At the ML-r2SCAN+rVV10 level, Fm-3m Pt(111) on Pnnm FeAs2(001) (remark: this method failed a lab check) shows a work of separation of 3.4 J/m².
At the ML-r2SCAN+rVV10 level, C2/m TiO(001) on Cm InGa3N4(010) [wurtzite (11-20)] (remark: this method failed a lab check) shows a work of separation of 2.5 J/m².
At the ML-r2SCAN+rVV10 level, SrS (100) grown on SiC (100) [F4̄3m], fit 2 (remark: this method failed a lab check) shows a work of separation of 1.7 J/m².
According to ML-r2SCAN+rVV10, Ta (100) grown on Ca₄Sb₂O (001), fit 2 (remark: this method failed a lab check) has a work of separation of 1.4 J/m².
According to ML-r2SCAN+rVV10, Ta₂B (001) grown on Na₂Se (111) (remark: this method failed a lab check) has a work of separation of 0.7 J/m².
According to ML-r2SCAN+rVV10, MnAs (101̄0) grown on LiRhO₂ (0001) (remark: this method failed a lab check) has a work of separation of 0.6 J/m².
At the ML-r2SCAN+rVV10 level, CaI₂ (0001) grown on TeO₂ (101) (remark: this method failed a lab check) shows a work of separation of 0.2 J/m².
According to ML-r2SCAN+rVV10, SnO₂ (100) grown on ZnSiO₃ (100) (remark: this method failed a lab check) has a work of separation of 0.9 J/m².